ML estimates for materials that may not exist (not simulated directly).

- orthorhombic Ni3Ge2 [Cmcm]: ML-r2SCAN+rVV10 estimated band gap 0.0 eV
- Ca4AgAuN [Cmcm]: ML-r²SCAN estimated band gap 0.0 eV
- Hf4InGaC2 [Pmma]: ML-r²SCAN estimated band gap 0.0 eV
- BInIrO6 [P321]: ML-r²SCAN estimated band gap 0.4 eV
- BaCdTl3 [I4mm]: ML-r²SCAN estimated band gap 0.0 eV
- Sr2MnNb2O8 [C2/c]: ML-r2SCAN+U estimated band gap 3.1 eV
- CsRbAuBr [R3m]: ML-r2SCAN+rVV10 estimated band gap 3.3 eV
- tetragonal Pt2MnRh5B2 [P4/mbm]: ML-r²SCAN estimated band gap 0.0 eV